These calculated values have been blurred a little, so none is exact

approximate HSE06 run on zinc-blende CdTe, Na on Cd's site next to a vacancy of Te finished: transition level above valence band (+1/-1) = 1.95 eV
approximate HSE06 run on hexagonal La2O3, C on La's site (remark: C_La(-3) can rearrange into a lower defect; C_La can rearrange into a lower defect; the host may rearrange around C_La(-3)) finished: +1/-3 charge-state transition energy above the VBM = 3.86 eV
approximate HSE06 run on HfZrO4 in Pc, 1NN complex of the Al_Hf substitutional defect with the Ti_Hf substitutional defect, an ordered alloy (remark: Al_Hf–Ti_Hf can rearrange into a lower defect) finished: 0/-1 transition level relative to the CBM (downward) = 4.82 eV
approximate r2SCAN run on TiO2 in I41/amd, Zr on interstitial sites, q = +4, anatase finished: rate-limiting migration barrier (in all three dimensions) = 2.12 eV